Task: estimate the ML-r²SCAN+rVV10 result for GeO2–Al2O3 glass (75.8 mol% GeO2, 24.2 mol% Al2O3) (remark: a learned potential made the glass).
Answer: tensile modulus 80 GPa

Q: What does ML-r²SCAN with HSE06's shift give for Si0.84B0.16O0.64N0.85 glass (remark: a learned potential made the glass; this method failed a lab check)?
A: The estimated Tauc optical gap is 4.91 eV.

Task: estimate the ML-r2SCAN result for Hf8Si12Pb3C4 (space group C2/m).
Answer: bulk modulus K 109 GPa

Task: estimate the ML-r²SCAN+rVV10 result for monolayer phosphorene on Sb(0001).
Answer: work of separation without relaxation 0.31 J m-2